Approximate values: calculated results with some random noise added.

The approximate HSE prediction for the binding energy E$_b$ (positive = bound) for Fermi level at the valence band maximum of a complex of a boron-on-carbon substitution and a boron-on-silicon substitution in 3C-silicon carbide is 1.88 eV.
Within approximate HSE, the binding energy E$_b$ (positive = bound) for N$_{\mathrm{O}}^{+1}$ + S$_{\mathrm{O}}^{+2}$ ⇌ (N$_{\mathrm{O}}$-S$_{\mathrm{O}}$)$^{+3}$ for a complex of a nitrogen-on-oxygen substitution and a sulfur-on-oxygen substitution in monoclinic gallium oxide comes to about 0.86 eV.
If you need the binding energy E$_b$ (positive = bound) for Ga$_{\mathrm{In}}^{0}$ + V$_{\mathrm{O}}^{+2}$ ⇌ (Ga$_{\mathrm{In}}$-V$_{\mathrm{O}}$)$^{+2}$ for a complex of a gallium-on-indium substitution and an oxygen-site vacancy in bixbyite indium oxide, approximate HSE gives 0.54 eV.
[approximate HSE] The binding energy E$_b$ (positive = bound) for Fermi level at the conduction band minimum for a complex of antisite gallium on the arsenic sublattice and antisite gallium on the arsenic sublattice in zinc blende gallium arsenide (F-43m, cubic) is about -0.62 eV.
Checked the approximate HSE binding energy E$_b$ (positive = bound) for Fermi level in the middle of the gap for a complex of a sodium-on-cadmium substitution and a cadmium-site vacancy in sphalerite-type cadmium telluride and got 0.0 eV.
Going by approximate HSE, the binding energy E$_b$ (positive = bound) for N$_{\mathrm{O}}^{+5}$ + P$_{\mathrm{Si}}^{+1}$ ⇌ (N$_{\mathrm{O}}$-P$_{\mathrm{Si}}$)$^{+6}$ for a complex of a nitrogen-on-oxygen substitution and a phosphorus-on-silicon substitution in zircon (ZrSiO$_4$) (remark: N_O–P_Si(+6) may not be converged; N_O(+5) can rearrange into a lower defect; N_O(+5) may not be converged; the host may rearrange around N_O(+5)) should be about -2.60 eV.
Evaluating the binding energy E$_b$ (positive = bound) for Fermi level at the valence band maximum for P on Si's site next to interstitial O in diamond cubic Si (Fd-3m) with approximate HSE gives 0.20 eV.
The approximate r²SCAN number for the binding energy E$_b$ (positive = bound) for Ge$_{\mathrm{Ga}}^{+1}$ + H$_{\mathrm{i}}^{+1}$ ⇌ (Ge$_{\mathrm{Ga}}$-H$_{\mathrm{i}}$)$^{+2}$ of a complex of a germanium-on-gallium substitution and a hydrogen interstitial in monoclinic gallium oxide is about -0.34 eV.
